Estimates, from a fitted model

For each compound: ML-estimated elastic constant C13 [gigapascals]; ML-estimated formation enthalpy [eV/atom]
CaMg<sub>1.85</sub>Li<sub>0.15</sub> = 14.4 -0.13
LaFe<sub>0.97</sub>Cr<sub>0.03</sub>AsO<sub>0.85</sub> = 57 -1.90
Ru<sub>2</sub>Nb = 180 -0.15
InTaS<sub>4</sub> = 18.1 -0.90
CsSr<sub>3</sub>SbO<sub>6</sub> = 45.1 -2.62
Te<sub>0.8</sub>Ru<sub>0.2</sub>O<sub>3</sub> (#130) = 63 -1.02
Ba2H6O5 = 17.8 -1.79
Ge<sub>2</sub>O<sub>7</sub>Zn<sub>3</sub> = 84 -1.93